Approximate values: calculated results with some random noise added.

With approximate HSE, the complex binding energy for neutral defects (positive if bound) for a defect pair of Al replacing Si and Ge replacing Si in β-trisilicon tetranitride is about 0.18 eV.
The approximate r²SCAN data give the metastable transition level ε(4+/3+) measured from the VBM for a defect pair of C replacing O and F replacing O in bixbyite indium sesquioxide as about 0.53 eV.
In this work, the complex binding energy for $\mathrm{N_{O}}$ (q = 0) + $\mathrm{V_{Cu}}$ (q = -1) -> ($\mathrm{N_{O}}$–$\mathrm{V_{Cu}}$) (q = -1) (positive if bound) for a defect pair of N replacing O and a Cu vacancy in cubic dicopper oxide (Pn$\bar{3}$m, cubic) at the approximate r²SCAN level is about -0.3 eV.
With exchange and correlation described by approximate HSE, the ΔE$_{m}$ ([0 0 1] direction) for vanadium migration by the interstitial mechanism in GeO2 (P42/mnm, rutile, charge +2, unpaired electrons: 3) is about 1.24 eV.
The partitioning energy (bulk In$_{0.5}$Al$_{0.5}$P minus bulk In$_{0.5}$Ga$_{0.5}$P) that approximate HSE assigns to antimony substituted for phosphorus at the interface of In$_{0.5}$Al$_{0.5}$P grown on In$_{0.5}$Ga$_{0.5}$P(001) (impurity sheet density 1.55×10¹⁴ cm⁻²) is about 0.24 eV.
If you need the GB segregation energy at the energetically preferred site for zinc in nickel at 700 K, approximate r²SCAN gives -0.12 eV.
